Machine-learning estimates, not calculations

## β-Si3N4, substitutional In on the Si sublattice next to Si replacing a N atom
ML-predicted HSE06 results
remark: shallow levels aren't counted
transition level above valence band (+1/0): 2.14 eV

## wurtzite GaN in P63mc, single As atom replacing N and Ta at a site normally held by Ga side by side
ML-HSE06 results
remark: shallow levels aren't counted
+2/+1 thermodynamic level (from VBM): 2.38 eV